Calculated results with some random noise added

crystal	symmetry	system	theory	remark	result
HfO2	-	La_Hf–V_Hf pair in charge state -5, polar orthorhombic	approximate r2SCAN	The r2SCAN search in 96 sites also met a path whose top is at only about 2.7 eV	migration barrier (within the (0 1 0) plane) 3.65 eV
α-quartz SiO2	P3221	Ga at a site normally held by Si and an interstitial K atom on neighbouring sites	approximate HSE06	-	binding energy of the pair in charge state +1 0.49 eV